Machine-learning estimates, not calculations

ML-predicted r2SCAN+rVV10 gives the Ca (001)–HfSi2 (111) (C49 structure) interface (remark: this method has passed no lab check, and failed one on pairs that react) a work of separation of 2.3 J/m².
ML-predicted r2SCAN+rVV10 predicts that the Co2FeSi (100) (Fm-3m)/RbGeI3 (110) (Pm-3m) interface (remark: this method failed a lab check: work of separation) has a work of separation of 1.31 J/m².
ML-predicted r2SCAN+rVV10 gives the Ge (100) (Fd-3m)/SrHCl (001) (P4/nmm) interface a work of separation of 0.37 J/m².
ML-predicted r2SCAN+rVV10 gives I4/mmm WSi2(110) on P63/mmc MnSb(10-11) a work of separation of 2.52 J/m².
ML-predicted r2SCAN+rVV10 predicts that Ce(111) on NiGe(111) (MnP structure) (remark: this method has passed no lab check, and failed one on pairs that react) has a work of separation of 2.87 J/m².
ML-predicted r2SCAN+rVV10 gives the InVO4 (010) (Cmcm)/MoSe2 (0001) (P63/mmc) interface a work of separation of 0.41 J/m².
ML-predicted r2SCAN+rVV10 gives the PdGe (111) (Pnma)/MgB4 (001) (Pnma) interface (remark: this method failed a lab check: work of separation) a work of separation of 2.72 J/m².
ML-predicted r2SCAN+rVV10 predicts that the BaWO4 (001) (I41/a)/NdOBr (001) (P4/nmm) interface has a work of separation of 0.55 J/m².
ML-predicted r2SCAN+rVV10 gives the Ta (110) (Im-3m)/BeSiN2 (100) (Pna21) interface (remark: this method failed a lab check: work of separation) a work of separation of 3.26 J/m².
ML-predicted r2SCAN+rVV10 predicts that the NdS2 (100) (P21/c)/RbErO2 (0001) (R-3m) interface has a work of separation of 0.33 J/m².
ML-predicted r2SCAN+rVV10 gives the Zr9S2 (001) (I41/amd)/TiSe (10-10) (P63/mmc) interface a work of separation of 2.38 J/m².
ML-predicted r2SCAN+rVV10 predicts that the MoN (10-10) (P63mc)/Cu2HgGeS4 (001) (I-42m) interface (remark: this method failed a lab check: work of separation) has a work of separation of 1.4 J/m².